Surrogate-model predictions

{"compound": "monoclinic ZrO2", "system": "nearest-neighbour pair of the Ga_Zr substitutional defect and S at a site normally held by O", "method": "ML-estimated HSE06", "remark": "shallow levels aren't counted", "transition level below conduction band (+7/+5) [eV]": 4.82}
{"compound": "HfO2", "space_group": "Pca21", "system": "S on O's site next to Zr on Hf's site", "method": "surrogate HSE06", "remark": "shallow levels aren't counted", "depth of the +2/0 level below the CBM [eV]": 4.09}
{"compound": "4H-SiC", "system": "nearest-neighbor pair of an Y atom occupying a C site and Ti replacing a Si atom", "method": "estimated HSE06", "remark": "shallow levels aren't counted", "CBM-referenced depth of ε(+2/+1) [eV]": 2.42}
{"compound": "α-Al2O3", "system": "B_Al-V_O complex", "method": "ML-HSE06", "remark": "shallow levels aren't counted", "depth of the +3/+2 level below the CBM [eV]": 7.91}
{"compound": "Hf0.5Zr0.5O2 in hafnia's polar orthorhombic form, with Hf and Zr in alternate (001) planes", "system": "complex of a Be_Hf substitution and a Ta_Hf substitution", "method": "estimated HSE06", "remark": "shallow levels aren't counted", "0/-1 transition level relative to the CBM (downward) [eV]": 4.38}
{"compound": "β-Ga2O3", "system": "first-neighbour pair formed by B substituting for Ga and the Mn_i defect", "method": "estimated HSE06", "remark": "shallow levels aren't counted", "distance of the +3/+2 level below the conduction band [eV]": 2.62}
{"compound": "diamond-cubic Ge", "space_group": "Fd-3m", "system": "extra Be atom between lattice sites directly beside the F_i defect", "method": "ML-HSE06", "remark": "shallow levels aren't counted", "+1/-1 transition level relative to the CBM (downward) [eV]": 0.06}
{"compound": "rock-salt MgO", "system": "Cd on the Mg sublattice in the first coordination shell of a single Li atom replacing Mg", "method": "ML-estimated HSE06", "remark": "shallow levels aren't counted", "+1/0 thermodynamic level below the CBM [eV]": 6.14}
{"compound": "cubic InP", "space_group": "F-43m", "system": "nearest-neighbour pair of the W-on-In substitution and an extra Li atom between lattice sites", "method": "ML-HSE06", "remark": "shallow levels aren't counted", "distance of the +2/+1 level below the conduction band [eV]": 0.4}
{"compound": "beta-Si3N4", "system": "Ga on N's site next to Nb on Si's site", "method": "surrogate HSE06", "remark": "shallow levels aren't counted", "transition level below conduction band (-1/-2) [eV]": 0.88}
{"compound": "hafnon, HfSiO4", "system": "extra H atom between lattice sites adjacent to the Te_O substitutional defect", "method": "ML-HSE06", "remark": "shallow levels aren't counted", "+5/+3 level below the conduction band minimum [eV]": 6.84}
{"compound": "rutile TiO2", "system": "interstitial N atom in the first coordination shell of Ga substituting for Ti", "method": "surrogate HSE06", "remark": "shallow levels aren't counted", "energy of the 0/-1 transition below the conduction band bottom [eV]": 1.44}
{"compound": "zircon (ZrSiO4)", "system": "complex of Mn replacing a Si atom and a Ti_Si substitution", "method": "estimated HSE06", "remark": "shallow levels aren't counted", "ε(+2/+1) measured down from the conduction band edge [eV]": 5.79}
{"compound": "wurtzite BeO", "space_group": "P63mc", "system": "B_Be-Hf_Be pair", "method": "ML-estimated HSE06", "remark": "shallow levels aren't counted", "transition level below conduction band (+3/+1) [eV]": 4.13}
{"compound": "In0.5Ga0.5As, with In and Ga in alternate (001) planes (the real alloy is mostly random)", "system": "Hf_Ga-P_Ga pair", "method": "estimated HSE06", "remark": "shallow levels aren't counted", "transition level below conduction band (+3/+1) [eV]": 0.46}
{"compound": "tetragonal rutile SnO2", "system": "N on O's site next to interstitial Cu", "method": "estimated HSE06", "remark": "shallow levels aren't counted", "transition level below conduction band (+1/0) [eV]": 0.78}